This document contains no calculations or measurements, only machine-learned estimates of what each named method would give. Some random noise has been added.

The estimated HSE06 number for the binding energy (neutral pair relative to its separate neutral parts, positive if bound) of a pair of adjacent defects in BN (P63/mmc) comprising one Mn atom in an interstitial position and an interstitial Pd atom is 1.79 eV.
Property: association energy (energy released on pairing, with all species neutral); system: a vacancy left by a missing Hf atom in monoclinic HfO2 after capturing one Fe atom in an interstitial position; estimated HSE06 value: 8.7 eV.
Estimated HSE06 predicts the association energy (energy released on pairing, with all species neutral) for orthorhombic Si2N2O in which a vacancy left by a missing N atom has captured the F_i defect to be 5.1 eV.
Entry for a single Zn atom replacing Ti immediately neighbouring the H_O substitutional defect in rutile TiO2: estimated HSE06 pair binding strength (energy by which the neutral pair lies below its separate neutral constituents) = 1.5 eV.
In the estimated HSE06 description of the Mg_Mo substitutional defect and Sb occupying one Mo site on neighbouring sites in MoS2 (P63/mmc) (remark: all defects neutral), the binding energy is 0.91 eV.
System: a vacancy left by a missing Sc atom and Al occupying one Sc site side by side in bixbyite Sc2O3; functional: estimated HSE06; neutral-pair binding energy (positive when the pair is more stable than its separate neutral parts): -0.14 eV.
According to estimated HSE06, the pairing energy (isolated neutral defects minus neutral pair, positive if bound) for a defect pair in bulk 2H-MoS2 with the Cu interstitial next to a single S vacancy equals 1.1 eV.
Applied to the nearest-neighbour configuration of S at a site normally held by As and the F interstitial in zinc-blende AlAs, estimated HSE06 gives the pair dissociation energy (energy needed to split the neutral pair into isolated neutral defects) as 2.59 eV.
The value we adopt for the estimated HSE06 binding energy (neutral pair relative to its separate neutral parts, positive if bound) of the Ru interstitial and the Pt_i defect side by side in ZnSe is 1.5 eV.
Based on estimated HSE06, the defect binding energy (pair and separate parts all uncharged, positive means bound) for the Co-on-Ga substitution paired with a single F atom replacing O at nearest-neighbour distance in β-Ga2O3 is estimated at 0.88 eV.
Evaluating the pair binding energy (energy of the isolated neutral defects minus that of the neutral pair) for a complex of an interstitial Zr atom and a single Pd interstitial at nearest-neighbour separation in zinc-blende ZnTe with estimated HSE06 gives 1.64 eV.
The table lists the estimated HSE06 association energy (energy released on pairing, with all species neutral) for Ca on the Cd sublattice as a nearest neighbour of the Sb-on-Te substitution in zinc-blende CdTe as 0.65 eV.
Note that the estimated HSE06 pairwise binding energy for Bi at a site normally held by O next to Ba substituting for Ga in Ga2O3 (remark: all defects neutral) is about 1.9 eV.
